Rough figures, taken from calculations and perturbed at random

{"formula": "B1 MgO", "case": "sodium replacing magnesium adjacent to sodium replacing magnesium (Na_Mg–Na_Mg)", "xc": "approximate HSE06", "binding energy of the complex (positive = bound) for Na_Mg⁻ + Na_Mg⁻ -> (Na_Mg-Na_Mg)²⁻ [eV]": -0.3}
{"formula": "2H-MoS2", "sg": "P63/mmc", "case": "C on S's site next to C on S's site", "xc": "approximate HSE06", "(-/0) acceptor level above the valence band [eV]": 0.16}
{"formula": "alpha-Al₂O₃", "sg": "R-3c", "case": "hydrogen in an interstitial position adjacent to silicon replacing aluminum (Hᵢ–Si_Al)", "xc": "approximate HSE06", "binding energy of the complex (positive = bound) for neutral pair from neutral constituents [eV]": 3.02}
{"formula": "C", "sg": "Fd-3m", "case": "Br migration by the interstitial mechanism, diamond-cubic, charge +1", "xc": "approximate r2SCAN", "migration barrier in all three dimensions [eV]": 5.54}
{"formula": "GaP", "sg": "F-43m", "case": "hafnium diffusing interstitially, zinc-blende, q = +4", "xc": "approximate r2SCAN", "migration barrier in all three dimensions [eV]": 2.37}
{"formula": "TiO₂", "sg": "I4₁/amd", "case": "cobalt diffusing interstitially, anatase, q = +3, unpaired electrons: 2", "xc": "approximate HSE06", "migration barrier in all three dimensions [eV]": 0.92}
{"formula": "4H-SiC", "case": "fluorine in an interstitial position adjacent to oxygen replacing carbon (Fᵢ–O_C)", "xc": "approximate HSE06", "binding energy of the complex (positive = bound) for O_C⁺ + Fᵢ⁻ -> (O_C-Fᵢ)⁰ [eV]": 2.13}
{"formula": "ferroelectric orthorhombic HfO₂", "case": "vacant hafnium site adjacent to fluorine replacing oxygen (Va_Hf–F_O)", "xc": "approximate HSE06", "remark": "F_O–v_Hf(-5) may not be converged; F_O–v_Hf can rearrange into a lower defect", "(5-/3-) transition level above the valence band [eV]": 5.84}
{"formula": "hexagonal La2O3", "sg": "P-3m1", "case": "Ge on La's site next to Si on La's site", "xc": "approximate HSE06", "binding energy of the complex (positive = bound) for Ge_La⁺ + Si_La⁺ -> (Ge_La-Si_La)²⁺ [eV]": -0.17}
{"formula": "cubic GaAs", "case": "oxygen replacing arsenic adjacent to a gallium-on-arsenic antisite defect (O_As–Ga_As)", "xc": "approximate HSE06", "binding energy of the complex (positive = bound) for Fermi energy at mid-gap [eV]": 0.35}
{"formula": "Y₃Al₅O₁₂", "sg": "Ia-3d", "case": "helium diffusing interstitially, garnet, q = 0", "xc": "approximate HSE06", "migration barrier height along [1 -1 1] [eV]": 1.21}
{"formula": "HfZrO₄", "sg": "Pc", "case": "tungsten replacing hafnium adjacent to lanthanum replacing zirconium (W_Hf–La_Zr), ordered mixed crystal", "xc": "approximate HSE06", "(+/2+) double donor level below the conduction band [eV]": 5.09}
{"formula": "c-BN", "case": "vacant nitrogen site adjacent to carbon replacing nitrogen (Va_N–C_N)", "xc": "approximate HSE06", "remark": "C_N–v_N can rearrange into a lower defect; v_N can rearrange into a lower defect", "binding energy of the complex (positive = bound) for neutral pair from neutral constituents [eV]": 4.72}
{"formula": "bixbyite In₂O₃", "sg": "Ia-3", "case": "hafnium replacing indium adjacent to germanium replacing indium (Hf_In–Ge_In)", "xc": "approximate HSE06", "binding energy of the complex (positive = bound) for neutral pair from neutral constituents [eV]": 0.15}
{"formula": "C-type Sc₂O₃", "case": "vacant oxygen site adjacent to a vacant oxygen site (Va_O–Va_O)", "xc": "approximate HSE06", "binding energy of the complex (positive = bound) for Va_O⁰ + Va_O⁺ -> (Va_O-Va_O)⁺ [eV]": 0.5}
{"formula": "ZrSiO₄", "sg": "I4₁/amd", "case": "tantalum diffusing interstitially, zircon-type, q = +5", "xc": "approximate r2SCAN", "migration barrier height along [0 0 1] [eV]": 1.67}
{"formula": "β-Si3N4", "sg": "P63/m", "case": "Ge on Si's site next to Ti on Si's site", "xc": "approximate HSE06", "(-/0) acceptor level above the valence band [eV]": 3.93}
{"formula": "wurtzite GaN", "sg": "P6₃mc", "case": "hydrogen in an interstitial position adjacent to scandium replacing gallium (Hᵢ–Sc_Ga)", "xc": "approximate HSE06", "(-/+) transition level above the valence band [eV]": 2.81}
{"formula": "monoclinic Ga₂O₃", "case": "oxygen self-interstitial adjacent to germanium replacing gallium (Oᵢ–Ge_Ga)", "xc": "approximate HSE06", "binding energy of the complex (positive = bound) for Ge_Ga⁺ + Oᵢ⁰ -> (Ge_Ga-Oᵢ)⁺ [eV]": 0.28}
{"formula": "m-ZrO₂", "case": "vacant oxygen site (Va_O)", "xc": "approximate HSE06", "remark": "at or just beyond a band edge in HSE06", "(2-/-) double acceptor level above the valence band [eV]": 5.17}
{"formula": "α-quartz SiO2", "sg": "P3221", "case": "As on Si's site next to B on Si's site", "xc": "approximate HSE06", "binding energy of the complex (positive = bound) for neutral pair from neutral constituents [eV]": 4.22}
{"formula": "alpha-quartz GeO₂", "sg": "P3₁21", "case": "vacant oxygen site adjacent to aluminum replacing germanium (Va_O–Al_Ge)", "xc": "approximate HSE06", "binding energy of the complex (positive = bound) for neutral pair from neutral constituents [eV]": 1.29}
{"formula": "bixbyite Y₂O₃", "case": "vacant oxygen site adjacent to hafnium replacing yttrium (Va_O–Hf_Y)", "xc": "approximate HSE06", "binding energy of the complex (positive = bound) for neutral pair from neutral constituents [eV]": -0.04}
{"formula": "wurtzite AlN", "case": "lithium replacing aluminum adjacent to calcium replacing aluminum (Li_Al–Ca_Al)", "xc": "approximate HSE06", "remark": "the host may rearrange around Ca_Al–Li_Al(+1)", "(0/+) donor level above the valence band [eV]": 0.44}